an ML model of a learned potential gives amorphous 32.8Y₂O₃·23.4Sc₂O₃·43.8SiO₂ a dens. of 4.10 g cm⁻³.
an ML model of a learned potential gives a-Ge₇Si₂₄Te₆₉ a dens. of 4.52 g cm⁻³.